Estimates, from a fitted model

For each compound: ML-estimated volume per atom [Å³]; ML-estimated highest phonon frequency [cm⁻¹]; ML-estimated formation enthalpy [eV per atom]; ML-estimated bulk modulus [GPa]
H5PdI4SO3F3 18.9, 2431, -0.93, 11
Ba2Au0.1Yb0.9Sc2FO6 14.6, 691, -3.68, 120
Gd3Si7Sn3 (P63/m, #176) 21, 356, -0.44, 78
RbSrLiAu2F10 15.9, 611, -2.30, 30
Ba5Ga2Sb6 36, 186, -0.97, 34
B2Zn2ClF7 14.3, 1213, -2.56, 20
NiSi2B2O8 9.4, 1243, -2.66, 140
Rb2Mg2Mo3O12 17.0, 988, -2.34, 32